Estimated by a model fitted to DFT

{"formula": "A15 W(100) deposited on cubic ThO2(111)", "xc": "ML-predicted r2SCAN+rVV10", "remark": "this method failed a lab check: work of separation", "work of separation [J/m²]": 2.03}
{"formula": "hexagonal Mg(10-10) deposited on orthorhombic Ni3B(001)", "xc": "ML-predicted r2SCAN+rVV10", "work of separation [J/m²]": 3.71}
{"formula": "tetragonal CaHI(001) deposited on tetragonal AgIn5Se8(001)", "xc": "ML-predicted r2SCAN+rVV10", "work of separation [J/m²]": 0.3}
{"formula": "TiN(001) on RuB2(210) (ruthenium diboride structure)", "xc": "ML-predicted r2SCAN+rVV10", "remark": "this method has passed no lab check, and failed one on pairs that react", "work of separation [J/m²]": 1.85}
{"formula": "Pnma Co2Si(001) on I4/mmm TiGa3(001)", "xc": "ML-predicted r2SCAN+rVV10", "work of separation [J/m²]": 3.75}
{"formula": "Ga(010)/Ta-ended tungsten carbide-type TaN(10−12) interface", "xc": "ML-predicted r2SCAN+rVV10", "remark": "this method has passed no lab check, and failed one on pairs that react", "work of separation [J/m²]": 3.39}
{"formula": "P4/mbm Ta3B2(100) on I-42m V3S(110)", "xc": "ML-predicted r2SCAN+rVV10", "work of separation [J/m²]": 4.75}
{"formula": "rhombohedral BiAlO3(11-20) deposited on cubic Mg2Si(110)", "xc": "ML-predicted r2SCAN+rVV10", "work of separation [J/m²]": 2.07}
{"formula": "TiSi2(001) [Cmcm] deposited on hexagonal Tm(10-10)", "xc": "ML-predicted r2SCAN+rVV10", "work of separation [J/m²]": 2.92}
{"formula": "Fm-3m LaMg3(111) on Im-3m Ta(110)", "xc": "ML-predicted r2SCAN+rVV10", "work of separation [J/m²]": 2.63}
{"formula": "tetragonal Mo2N(101) deposited on tetragonal InGaSb2(100) [zincblende (110)]", "xc": "ML-predicted r2SCAN+rVV10", "remark": "this method failed a lab check: work of separation", "work of separation [J/m²]": 2.96}
{"formula": "cubic BAs(111)A deposited on cubic K2PtCl6(111)", "xc": "ML-predicted r2SCAN+rVV10", "work of separation [J/m²]": 1.14}
{"formula": "cubic SrTe(100) deposited on orthorhombic RuSb2(010)", "xc": "ML-predicted r2SCAN+rVV10", "work of separation [J/m²]": 0.41}
{"formula": "orthorhombic V3B4(110) deposited on rhombohedral LiRhO2(10-14)", "xc": "ML-predicted r2SCAN+rVV10", "remark": "this method failed a lab check: work of separation", "work of separation [J/m²]": 3.72}
{"formula": "hexagonal ZrB2(0001) deposited on hexagonal NdGa2(0001)", "xc": "ML-predicted r2SCAN+rVV10", "work of separation [J/m²]": 4}
{"formula": "hexagonal CdS(10-10) deposited on orthorhombic perovskite BaTiO3(100)", "xc": "ML-predicted r2SCAN+rVV10", "work of separation [J/m²]": 0.73}
{"formula": "α-Ga(001) deposited on rhombohedral Pt3Te4(0001)", "xc": "ML-predicted r2SCAN+rVV10", "work of separation [J/m²]": 0.65}
{"formula": "Pd(001)/Ni2Si(100) interface", "xc": "ML-predicted r2SCAN+rVV10", "remark": "this method has passed no lab check, and failed one on pairs that react", "work of separation [J/m²]": 3.82}
{"formula": "rhombohedral NiS(11-20) deposited on tetragonal LaOF(001)", "xc": "ML-predicted r2SCAN+rVV10", "remark": "this method failed a lab check: work of separation", "work of separation [J/m²]": 0.66}
{"formula": "cubic ScPtSb(100) deposited on β-BeO2H2(001)", "xc": "ML-predicted r2SCAN+rVV10", "work of separation [J/m²]": 0.9}
{"formula": "Ba(110)/TaN-ended tungsten carbide-type TaN(10−11) interface", "xc": "ML-predicted r2SCAN+rVV10", "remark": "this method has passed no lab check, and failed one on pairs that react", "work of separation [J/m²]": 2.14}
{"formula": "hexagonal Hf5Si3(0001) deposited on Cu3Au-type HfIr3(100)", "xc": "ML-predicted r2SCAN+rVV10", "work of separation [J/m²]": 5.43}
{"formula": "trigonal Ag2F(01-11) deposited on B1 TbTe(100)", "xc": "ML-predicted r2SCAN+rVV10", "work of separation [J/m²]": 1.74}
{"formula": "tetragonal Ta2Si(101) deposited on tetragonal Cu2ZnGeS4(103)", "xc": "ML-predicted r2SCAN+rVV10", "remark": "this method failed a lab check: work of separation", "work of separation [J/m²]": 2.65}
{"formula": "body-centered cubic Na(111) deposited on columbite-type CaNb2O6(100)", "xc": "ML-predicted r2SCAN+rVV10", "remark": "this method failed a lab check: work of separation", "work of separation [J/m²]": 1.17}
{"formula": "hexagonal AgCoO2(0001) deposited on rhombohedral RhF3(0001)", "xc": "ML-predicted r2SCAN+rVV10", "work of separation [J/m²]": 2.36}
{"formula": "Pm-3m LaPb3(110) on P41212 SiO2(100)", "xc": "ML-predicted r2SCAN+rVV10", "remark": "this method failed a lab check: work of separation", "work of separation [J/m²]": 2.46}
{"formula": "rhombohedral Ga7Te10(01-12) deposited on t-ZrO2(100)", "xc": "ML-predicted r2SCAN+rVV10", "work of separation [J/m²]": 0.7}
{"formula": "hexagonal MgB2(10-10) deposited on tetragonal Sr4P2O(110)", "xc": "ML-predicted r2SCAN+rVV10", "remark": "this method failed a lab check: work of separation", "work of separation [J/m²]": 1.3}
{"formula": "Pm-3m CsPbBr3(110) on P63/mmc MoSe2(0001)", "xc": "ML-predicted r2SCAN+rVV10", "work of separation [J/m²]": 0.21}
{"formula": "Ba(110) on VB(111) (CrB structure)", "xc": "ML-predicted r2SCAN+rVV10", "remark": "this method has passed no lab check, and failed one on pairs that react", "work of separation [J/m²]": 2.07}
{"formula": "P6/mmm AlB2(0001) on Pm-3m Sr3BiN(110)", "xc": "ML-predicted r2SCAN+rVV10", "remark": "this method failed a lab check: work of separation", "work of separation [J/m²]": 1.26}